# ML estimates for materials that may not exist (not first-principles results)

We ran ML-r2SCAN with HSE06 band edges on a Ni_As center in BaAsO₃ (C2/c, no. 15) (growth conditions giving the lowest defect formation energy) (remark: further charges may be stable) and found that its ΔE_f(q = +1) with the Fermi energy at the VBM is 1.21 eV.

When BaGa₃Fe₂Pt₃ (I4mm, no. 107) is calculated with ML-r2SCAN, the solar absorptivity of the opaque material is 39.8 %.

We ran ML-r2SCAN on Sr2Co3Sb (P63/mmc) and found that its Im ε_inter at ħω = 2 eV is 15.3.

We ran ML-r2SCAN on U₂CuYS₅ (Cmc2₁, no. 36) and found that its cohesive energy is 5.54 eV atom⁻¹.

We ran ML-r2SCAN+rVV10 shifted to the HSE06 gap on K₈Mn₃TeBr₂₄ (P1̄, no. 2) and found that its ideal solar cell efficiency for a 0.5 μm thick absorber with direct absorption only is 24.3 %.

When Fr₅PaO₅ (C2/m, no. 12) is calculated with ML-r2SCAN with spin–orbit coupling, the spin-orbit-induced spin splitting in the conduction band is 0.0 meV.

We ran ML-r2SCAN+rVV10 and r2SCAN on Rb3Cu5Au2S16 (P212121) and found that its maximum longitudinal piezoelectric voltage coefficient is 41 mV m/N.

When YbIn₄Ni₃Te₄Pd₂ (P3̄m1, no. 164) is calculated with ML-r2SCAN, the Im ε_inter at ħω = 1 eV is 21.1.

When Ti4Nb3Al16Ni2Ru (Cm) is calculated with ML-r2SCAN (remark: probably metallic, and in good metals electrons carry most of the heat), the minimum lattice thermal conductivity κ_min is 1.48 W/(m·K).

We ran ML-r2SCAN on MnRe₂O₆ (P3̄1m, no. 162) and found that its modulus of the electron spin polarization P(E_F) is 1.6 %.

We ran ML-r2SCAN on Na₅AgF₆ (C2/m, no. 12) and found that its volume is 12.9 Å³ per atom.

We ran ML-r2SCAN with HSE06 band edges on a Hᵢ center in ordered CuSi₀.₅SnGe₀.₅AgSe₄ (P1̄, no. 2) (growth conditions giving the lowest defect formation energy) (remark: further charges may be stable) and found that its ΔE_f(q = +1) with the Fermi energy at the VBM is 0.77 eV.